Estimates for ideal, clean interfaces

* cubic NaCl(100)/tetragonal Ba2ZrO4(001): estimated r2SCAN+rVV10 work of separation 0.4 J/m2
* orthorhombic PtGe2(010)/tetragonal Pb2ZrTiO6(110) [perovskite (100)]: estimated r2SCAN+rVV10 (remark: this method failed a lab check: work of separation) work of separation 1.2 J/m2
* orthorhombic LaRh(010)/monoclinic Ni3Sn4(100): estimated r2SCAN+rVV10 work of separation 2.2 J/m2
* CuZn(110)/PdSi(111) (MnP type) interface: estimated r2SCAN+rVV10 (remark: this method has passed no lab check, and failed one on pairs that react) work of separation 2.4 J/m2
* L12 CuAu3(110)/cubic LaPt2(110): estimated r2SCAN+rVV10 work of separation 3.2 J/m2
* C2/m Ni3Sn4(001) on I4/mmm Pt2Si(100): estimated r2SCAN+rVV10 work of separation 2.6 J/m2
* Pm-3m SrHg(100) on P63mc MoN(10-10): estimated r2SCAN+rVV10 work of separation 2.1 J/m2
* monoclinic LaTaO4(100)/tetragonal Ga2AsP(112) [zincblende (110)]: estimated r2SCAN+rVV10 work of separation 0.9 J/m2
* TiSi2(001) (Cmcm)/bcc Na(100): estimated r2SCAN+rVV10 work of separation 0.8 J/m2
* C15 ScNi2(111)/cubic CdSe(110): estimated r2SCAN+rVV10 (remark: this method failed a lab check: work of separation) work of separation 2.1 J/m2
* Pb(001)/Ni2Si(101) (Co2Si type) interface: estimated r2SCAN+rVV10 (remark: this method has passed no lab check, and failed one on pairs that react) work of separation 1.8 J/m2
* L12 NbRh3(110)/C15 NdPt2(110): estimated r2SCAN+rVV10 work of separation 4.4 J/m2
* cubic CsBr(110)/rhombohedral CaCN2(11-20): estimated r2SCAN+rVV10 work of separation 0.6 J/m2
* hexagonal Nb2GaC(0001)/hexagonal Hf5Al3N(10-10): estimated r2SCAN+rVV10 work of separation 4.4 J/m2
* rhombohedral MoB2(01-12)/rhombohedral CuAlO2(01-12): estimated r2SCAN+rVV10 (remark: this method failed a lab check: work of separation) work of separation 1.4 J/m2
* hexagonal AlN(10-10)/orthorhombic Sr2Sn(001): estimated r2SCAN+rVV10 work of separation 1.3 J/m2
* I4/mmm Ba2ZnN2(101) on I-42d AgInS2(110): estimated r2SCAN+rVV10 work of separation 0.6 J/m2
* Pm-3m ZrRh3(110) on P4132 Nb3Al2C(110): estimated r2SCAN+rVV10 work of separation 5.1 J/m2
* Pm-3m FeRh(110) on Pm-3m ScPt(110): estimated r2SCAN+rVV10 work of separation 3 J/m2
* tetragonal BaNb7O9(001)/tetragonal NbAs(103): estimated r2SCAN+rVV10 work of separation 1.1 J/m2
* cubic ScPt3(110)/rhombohedral CuAlO2(01-12): estimated r2SCAN+rVV10 (remark: this method failed a lab check: work of separation) work of separation 1.6 J/m2
* Cmcm NiB(010) on P63/mmc Ti3Al(0001): estimated r2SCAN+rVV10 work of separation 4 J/m2
* orthorhombic LaRh(010)/hexagonal Ru2B3(10-12): estimated r2SCAN+rVV10 work of separation 2.9 J/m2
* tetragonal TaP(101)/cubic ScNiSb(110): estimated r2SCAN+rVV10 (remark: this method failed a lab check: work of separation) work of separation 2.8 J/m2
* cubic Nb3Ge(110)/α-MoGe2(101): estimated r2SCAN+rVV10 work of separation 4.1 J/m2
* Ir(111) on BaWO4(101) (scheelite structure): estimated r2SCAN+rVV10 (remark: this method failed a lab check: a work of adhesion's change between two substrates) work of separation 0.6 J/m2
* P63/m Ti3Se4(11-20) on Fd-3m MgCu2(100): estimated r2SCAN+rVV10 work of separation 1 J/m2
* Pm-3m TmTl(111) on Fm-3m Ni(110): estimated r2SCAN+rVV10 work of separation 3.4 J/m2
* tetragonal La2Pd2O5(100)/hexagonal MoS2(0001): estimated r2SCAN+rVV10 work of separation 0.5 J/m2
* Fm-3m RbI(110) on R-3m BaNiF6(11-20): estimated r2SCAN+rVV10 work of separation 0.4 J/m2
* P-62m TaN(10-10) on R-3c Zr3O(10-11): estimated r2SCAN+rVV10 work of separation 4.3 J/m2
* P63/mmc Os(0001) on C2/m NbSb2(20-1): estimated r2SCAN+rVV10 work of separation 2.9 J/m2